Estimates for ideal, clean interfaces

Cmcm Hf3AlN(010) on F-43m InSb(110); ML-predicted r2SCAN+rVV10 (remark: this method failed a lab check: work of separation); work of separation: 2.5 J/m²
film of CsHgF₃(100) on CdZnTe₂(001) [zincblende (100)]; ML-predicted r2SCAN+rVV10; work of separation: 1 J/m²
film of hexagonal YSi₂(101̄1) on Tm(101̄1); ML-predicted r2SCAN+rVV10; work of separation: 2.5 J/m²
film of NbAs(001) on PbS(100); ML-predicted r2SCAN+rVV10 (remark: this method failed a lab check: work of separation); work of separation: 2.9 J/m²
film of ZrNi₃(0001) on MgCl₂(0001); ML-predicted r2SCAN+rVV10 (remark: this method failed a lab check: work of separation); work of separation: 0.4 J/m²
film of TaIr₃(111) on Ti(101̄0); ML-predicted r2SCAN+rVV10; work of separation: 5.3 J/m²
film of Pd(111) on Ni₂Si(100); ML-predicted r2SCAN+rVV10; work of separation: 4.2 J/m²
film of NbAu₂(112̄0) on Nb₆C₅(110); ML-predicted r2SCAN+rVV10; work of separation: 3.5 J/m²